## Gd2PdPtC (R3)
ML-DFT-r2SCAN results
DOS at the Fermi level: 0.358 per eV per atom